Estimates, from a fitted model

ML-estimated atomic volume [Å³]
Cs2TeS3O (Pnma) = 32
CsNa2Gd4B5O15 = 13.1
RbYSe2 = 30
Na4Nb11Al2N20Cl = 12.0
K0.1Li0.9MnHSO5 = 10.8
ScCo3B = 11.4
RbSn2As3O12 = 14.8
Hg2BiSe2 = 27
ZnH11P2S3NO7 = 11.0
CoNbH4BrO3 = 12.0
KBaDyWO6 = 14.8
Sb3Ag = 27
chromium sulfide chloride = 20
As8PO18 = 13.8
H2RuRh3Br2O4 = 14.0
Ca4SiH9I2 = 16.0
Ce9Bi16Br3 (P63/m) = 31
Nd2SnO5 = 14.6
Ho2Br4O = 26
KMoS2 = 21
TeH6C4P0.02N1.98Cl4 = 15.2
AlGeH6C2Cl3 (Pbcm) = 15.5
Eu2FeAsO6 = 12.1
Tl2ZnCu2H2O7 = 11.3
NaCo2Se2 = 18.6
Co4H6Se3.5S0.5O15 = 11.1
Zr4CoP (P4/mcc) = 18.6
Y2AlAs3 = 23
Hf2Sc2Ge2O = 17.0
LaIrC2 = 15.2
Nd4In5S12.35I0.65 (Pbam) = 23
Ta5Ge3Mg = 16.8